Machine-learning estimates, not calculations

ML-predicted r2SCAN+rVV10 gives pyrite CuS₂ (110)/hexagonal VB₂ (101̄1) a work of separation of 1.96 J/m².

ML-predicted r2SCAN+rVV10 predicts that orthorhombic perovskite LaCrO₃ (110)/trigonal Ge₂As₂Te₅ (0001) has a work of separation of 0.39 J/m².

ML-predicted r2SCAN+rVV10 predicts that I4/mcm Hf2Ge(101) on Pm-3m RuAl(100) has a work of separation of 5.24 J/m².

ML-predicted r2SCAN+rVV10 gives cubic Ir (111)/trigonal Ge₂As₂Te₅ (0001) (remark: this method failed a lab check: work of separation) a work of separation of 1.74 J/m².